Machine-learning estimates, not calculations

Crystal	Theory	Remark	Result
film of ScB₂ (0001) [P6/mmm] on Ru₂Si (100) [Pnma]	ML-r²SCAN+rVV10	-	work of separation (WoS) 5.75 J/m^2
film of NbSi₂ (101̄0) [P6₂22] on BAsO₄ (100) [I4̄]	ML-r²SCAN+rVV10	this method failed a lab check: work of separation	work of separation (WoS) 1.86 J/m^2
film of Li₂O (111) [Fm3̄m] on AlSb (100) [F4̄3m]	ML-r²SCAN+rVV10	-	work of separation (WoS) 0.5 J/m^2
film of Ti₅Si₃ (101̄0) [P6₃/mcm] on CrO₂ (110) [P4₂/mnm]	ML-r²SCAN+rVV10	-	work of separation (WoS) 4.78 J/m^2
P-421c Pd4Se(100) on Pnma YFeO3(001)	ML-r²SCAN+rVV10	this method failed a lab check: work of separation	work of separation (WoS) 1.88 J/m^2
film of In (110) [I4/mmm] on TiSi₂ (001) [Fddd]	ML-r²SCAN+rVV10	-	work of separation (WoS) 1.57 J/m^2
film of Co (0001) [P6₃/mmc] on ScRh₃ (110) [Pm3̄m]	ML-r²SCAN+rVV10	-	work of separation (WoS) 3.75 J/m^2
R-3m SrNiF6(11-20) on Fm-3m Mg2Si(111)	ML-r²SCAN+rVV10	-	work of separation (WoS) 4 J/m^2
P-3m1 TiSe2(0001) on Pnnm Zr2Se(010)	ML-r²SCAN+rVV10	-	work of separation (WoS) 1.95 J/m^2
film of Pt (111) [Fm3̄m] on PdSb₂ (111) [Pa3̄]	ML-r²SCAN+rVV10	-	work of separation (WoS) 2.64 J/m^2
film of HoHg (110) [Pm3̄m] on ZrSi₂ (001) [Cmcm]	ML-r²SCAN+rVV10	-	work of separation (WoS) 2.4 J/m^2
I-4 Ti3Ge(110) on P63/mcm Nb5N6(10-12)	ML-r²SCAN+rVV10	-	work of separation (WoS) 4.05 J/m^2
film of Ni (110) [Fm3̄m] on MgB₂ (0001) [P6/mmm]	ML-r²SCAN+rVV10	-	work of separation (WoS) 4.67 J/m^2
film of ThNi₂ (101̄0) [P6/mmm] on ZrMo₂O₈ (001) [C2/c]	ML-r²SCAN+rVV10	this method failed a lab check: work of separation	work of separation (WoS) 2.81 J/m^2
Fd-3m YPt2(100) on Pm-3n Nb3Au(110)	ML-r²SCAN+rVV10	-	work of separation (WoS) 3.85 J/m^2
Ir(111) on ScB2(10−11) (aluminium diboride structure)	ML-r²SCAN+rVV10	this method has passed no lab check, and failed one on pairs that react	interfacial cleavage energy 4.22 J/m^2